ML-r²SCAN gives orthorhombic Pd₅Pt₆Ag (Immm, orthorhombic) a ρλ of 8 ×10⁻¹⁶ Ω m².
ML-r²SCAN predicts that tetragonal HfPdAl₂ (P4/mmm, tetragonal) has a ρλ of 14 ×10⁻¹⁶ Ω m².
ML-r²SCAN+rVV10 gives monoclinic LiYSn₅Te₉Se₄ (Pm, monoclinic) a ρλ of 57 ×10⁻¹⁶ Ω m².
ML-r²SCAN predicts that monoclinic Ba₆RhAg₃ (P2₁/c, monoclinic) has a ρλ of 57 ×10⁻¹⁶ Ω m².
ML-r²SCAN gives orthorhombic Ti₆ScCo₅ (Immm, orthorhombic) a ρλ of 19 ×10⁻¹⁶ Ω m².
ML-r²SCAN predicts that orthorhombic Nb₂VRh (Ama2, orthorhombic) has a ρλ of 15 ×10⁻¹⁶ Ω m².
ML-r²SCAN gives monoclinic Cu₃Ti₂Rh₂ (C2/m, monoclinic) a ρλ of 17 ×10⁻¹⁶ Ω m².
ML-r²SCAN predicts that orthorhombic In₂Ag₃Sn₃Au₄ (Immm, orthorhombic) has a ρλ of 14 ×10⁻¹⁶ Ω m².
ML-r²SCAN gives orthorhombic Ba₂CoCuSn₄ (Amm2, orthorhombic) a ρλ of 44 ×10⁻¹⁶ Ω m².
ML-r²SCAN predicts that monoclinic Ga₄Rh₂In₃ (C2/m, monoclinic) has a ρλ of 17 ×10⁻¹⁶ Ω m².
ML-r²SCAN gives monoclinic Mn₂Cu (C2/c, monoclinic) a ρλ of 20 ×10⁻¹⁶ Ω m².
ML-r²SCAN gives hexagonal Zr₂Al₃C₄ (P6₃/mmc, hexagonal) a ρλ of 30 ×10⁻¹⁶ Ω m².